Within ML-r²SCAN, the (013) surface of MnPtCo6 in Amm2 is found to have an adsorption energy of N by r2SCAN of -0.64 eV. Zr$_6$IrSn$_2$ in P$\bar{6}$2m was studied in ML-r²SCAN, where its plasma frequency equals 3.60 eV. Within ML-HSE06+SOC, the Zn$_{0.1875}$Mg$_{0.8125}$S$_{0.0625}$Se$_{0.9375}$/CdS heterojunction, (110) orientation, at the in-plane lattice constant of Ge (remark: this method failed a lab check) is found to have an electron barrier from the first layer into the second of -1.10 eV. Ge$_{69}$Si$_{31}$ glass was studied in ML-r2SCAN+rVV10 (remark: a learned potential made the glass), where its density equals 4.80 g/cm³. Within ML-r²SCAN, tellurium dissolved at low concentration in fcc Rh is found to have a heat of solution from its element of 0.37 eV. Within ML-r²SCAN, the (021) surface of Rh6In5Sb in P21/m is found to have a surface energy of 1.26 J/m2. K$_2$Rb$_2$Na$_2$BiCl$_9$ in P2$_1$ was studied in ML-r2SCAN+rVV10, where its estimated band gap equals 4.37 eV. a tetragonal MgF$_2$(101)/tetragonal Ni$_3$P(100) junction was studied in ML-r2SCAN+rVV10 (remark: this method failed a lab check), where its work of separation equals 0.75 J/m². Within ML-r2SCAN and HSE06, Sr$_2$TiSiO$_6$ in P2$_1$ is found to have a static dielectric constant of 22.0. Within ML-r²SCAN, α-FeSi2 on CdZnTe2(001) is found to have an interface energy of 1.79 J/m². C$_6$H$_{12}$SrO$_{12}$Zn in C2/c was studied in ML-r2SCAN+rVV10, where its estimated band gap equals 4.92 eV. Within ML-r2SCAN+rVV10, the InTe bilayer (remark: this method failed a lab check) is found to have a work of separation of 0.229 J/m². Within ML-r²SCAN, KTaAuS$_4$ in C2/m is found to have a bulk modulus of 19.7 GPa. The point defect V$_{\mathrm{C}}$ (q = 0) in KC$_4$ in Immm (carbon chemical potential at its upper limit) was studied in ML-r²SCAN, where its formation energy equals 2.67 eV. the interface between CuPd(110) and Sn-ended CaSnO$_3$(010) (orthorhombic perovskite type) was studied in ML-r2SCAN+rVV10 with HSE06 band edges, where its electron barrier equals 1.68 eV. The (100) surface of In7AlAs8 in F-43m (from the bulk band edges) was studied in ML-r2SCAN+rVV10, where its ionization potential equals 4.79 eV. Within ML-r²SCAN, Rb$_{16}$MgHg$_7$F$_{32}$ in Pmmm (300 K) is found to have an isotopically pure lattice thermal conductivity of 0.68 W/(m K). Within ML-HSE06+D3, AgNiFO$_4$·6H$_2$O in Pmn2$_1$ is found to have a formation energy of -1.05 eV/atom. Ba$_{21}$Sr$_3$As$_8$N$_8$ in P2$_1$ was studied in ML-HSE, where its estimated band gap equals 1.34 eV. Within ML-r²SCAN, Sr$_4$IrAg$_3$ in Pmm2 is found to have a plasma frequency of 3.18 eV. The point defect Ba$_{\mathrm{i}}$ in Ba$_3$CdO$_4$ in Cmmm was studied in ML-HSE (remark: further charges may be stable), where its transition level above valence band (+1/0) equals 2.72 eV. Ca$_4$ScAl$_3$O$_{10}$(011) in P2$_1$/c was studied in ML-r²SCAN, where its surface energy equals 1.46 J/m2. C$_{10}$H$_8$N$_2$O$_8$Se$_2$V$_2$ in P$\bar{1}$ was studied in ML-r²SCAN, where its electronic permittivity by r2SCAN equals 3.74. LiSiTaO$_5$(110) in C2/c was studied in ML-r²SCAN, where its ionization potential equals 7.39 eV. V$_2$CrO$_2$F$_9$ in P$\bar{1}$ was studied in ML-HSE, where its estimated band gap equals 3.34 eV. Within ML-r²SCAN, Gd5Y6Au3O18 in P-3m1 (remark: without LO-TO splitting) is found to have a highest zone-center phonon of 684 cm-1. Within ML-r2SCAN+rVV10 with HSE06 band edges, Ti$_2$CCl$_2$/ML SnS$_2$ (remark: this method failed a lab check) is found to have an electron barrier of 0.25 eV. the KSb$_{0.75}$Nb$_{0.25}$O$_3$/KTaO$_3$ heterojunction, (001) orientation, at the in-plane lattice constant of KNbO$_3$ was studied in an ML model of a dielectric-dependent hybrid+SOC (remark: this method failed a lab check), where its hole barrier from the first layer into the second equals -0.19 eV. GeO in P$\bar{6}$2m was studied in ML-r²SCAN, where its mean linear thermal expansion at 300 K equals 15.7 ppm/K. Within ML-r2SCAN+rVV10 with HSE06 band edges, trigonal HfS$_2$(0001) contacted by cubic Mo$_3$Ga(100) (remark: this method failed a lab check) is found to have an electron barrier of 0.28 eV. V$_{\mathrm{Pt}}$ migration in face-centered cubic Pt (path: the easiest) was studied in ML-HSE06 on a learned potential's paths, where its migration barrier equals 1.26 eV. Tl$_3$SF$_7$ in P1 was studied in ML-r2SCAN and r2SCAN+rVV10, where its static dielectric constant equals 15.7.